Estimated by a model fitted to DFT

Compound, Theory, Remark, Result
P21/c TaON(100) on I4/mmm CsAuCl3(001), ML-predicted r2SCAN+rVV10, -, separation work 0.29 J/m^2
cubic Cu3Au(100)/cubic YbHg(110) stack, ML-predicted r2SCAN+rVV10, -, separation work 2.6 J/m^2
fluorite-type PtIn2(111)/orthorhombic V3B4(110) stack, ML-predicted r2SCAN+rVV10, -, separation work 2.24 J/m^2
P-4m2 AlGaAs2(001) [zincblende (100)] on Pm-3m BaSnO3(110), ML-predicted r2SCAN+rVV10, -, separation work 1.11 J/m^2
I41/amd Sn(110) on I4/mcm Co2B(110), ML-predicted r2SCAN+rVV10, -, separation work 3.63 J/m^2
cubic Nb3Al2C(110)/cubic PbS(110) stack, ML-predicted r2SCAN+rVV10, this method failed a lab check: work of separation, separation work 1.86 J/m^2
body-centered cubic Na(111)/rhombohedral MgAl2Se4(0001) stack, ML-predicted r2SCAN+rVV10, this method failed a lab check: work of separation, separation work 0.31 J/m^2
cubic TaN(100)/cubic ScPdSb(100) stack, ML-predicted r2SCAN+rVV10, this method failed a lab check: work of separation, separation work 1.71 J/m^2
Ni(001)/CaZrO3(001) (orthorhombic perovskite type) interface, ML-predicted r2SCAN+rVV10, this method failed a lab check: a work of adhesion's change between two substrates, ideal work of separation (W_sep) 1.68 J/m^2
bct In(001)/hexagonal Zr3Al3C5(0001) stack, ML-predicted r2SCAN+rVV10, -, separation work 1.63 J/m^2
rhombohedral Bi(0001)/tetragonal Hf2Ge(112) stack, ML-predicted r2SCAN+rVV10, -, separation work 1.89 J/m^2
C2/m Ni3Sn4(100) on P43212 ZnP2(001), ML-predicted r2SCAN+rVV10, this method failed a lab check: work of separation, separation work 1.79 J/m^2
bct In(001)/B2 TlCl(100) stack, ML-predicted r2SCAN+rVV10, this method failed a lab check: work of separation, separation work 0.32 J/m^2
P21/c HfO2(11-1) on P-3m1 Tm2O2S(0001), ML-predicted r2SCAN+rVV10, -, separation work 1.54 J/m^2
cubic TmAu(111)/cubic SrHg(111) stack, ML-predicted r2SCAN+rVV10, -, separation work 1.82 J/m^2
orthorhombic Nb3B4(001)/cubic MgAg(111) stack, ML-predicted r2SCAN+rVV10, -, separation work 2.82 J/m^2
tetragonal MnIr(110)/monoclinic CoGe(001) stack, ML-predicted r2SCAN+rVV10, -, separation work 4.31 J/m^2
C15 PrPt2(110)/α-V3S(100) stack, ML-predicted r2SCAN+rVV10, -, separation work 3.42 J/m^2
rutile-type RuO2(101)/L12-ordered CuAu3(100) stack, ML-predicted r2SCAN+rVV10, -, separation work 1.66 J/m^2
Fm-3m ScAs(100) on Fd-3m MgCu2(100), ML-predicted r2SCAN+rVV10, -, separation work 1.64 J/m^2
orthorhombic Zr3AlN(001)/rhombohedral NaTlO2(10-14) stack, ML-predicted r2SCAN+rVV10, this method failed a lab check: work of separation, separation work 4.13 J/m^2
Pm-3m VRh3(100) on F-43m ZnSe(100), ML-predicted r2SCAN+rVV10, this method failed a lab check: work of separation, separation work 2.33 J/m^2
P41212 Ti5Si4(001) on I4/mmm Na2HgO2(001), ML-predicted r2SCAN+rVV10, this method failed a lab check: work of separation, separation work 1.96 J/m^2
cubic ScPt3(110)/hexagonal Ru2B3(10-11) stack, ML-predicted r2SCAN+rVV10, -, separation work 4.25 J/m^2
monoclinic ScTaO4(010)/orthorhombic Sr2Ge(100) stack, ML-predicted r2SCAN+rVV10, -, separation work 1.08 J/m^2
cubic HfW2(110)/cubic ErNiSb(110) stack, ML-predicted r2SCAN+rVV10, this method failed a lab check: work of separation, separation work 3.34 J/m^2
P6/mmm LaCu2(0001) on I4/mmm TaNi2(112), ML-predicted r2SCAN+rVV10, -, separation work 3.57 J/m^2
Fd-3m LaRu2(110) on Pm-3m CsBr(110), ML-predicted r2SCAN+rVV10, this method failed a lab check: work of separation, separation work 0.65 J/m^2
tetragonal PdHg(110)/tetragonal MoB(001) stack, ML-predicted r2SCAN+rVV10, -, separation work 2.43 J/m^2
tetragonal TiAl(001)/B2 YbIn(111) stack, ML-predicted r2SCAN+rVV10, -, separation work 2.88 J/m^2
tetragonal MoO2(101)/rhombohedral BaGeF6(01-12) stack, ML-predicted r2SCAN+rVV10, this method failed a lab check: work of separation, separation work 1.05 J/m^2
P6422 TaSi2(10-11) on Im-3m Ta(111), ML-predicted r2SCAN+rVV10, -, separation work 5.06 J/m^2